Surrogate-model predictions

Er (0001) [P6₃/mmc] on a La₂O₂Se (0001) [P3̄m1] substrate; surrogate r2SCAN+rVV10 (remark: this method failed a lab check: work of separation); W_sep 1.67 J/m2
CdSnP₂ (110) [I4̄2d] on an AgInS₂ (110) [I4̄2d] substrate; surrogate r2SCAN+rVV10; W_sep 1.32 J/m2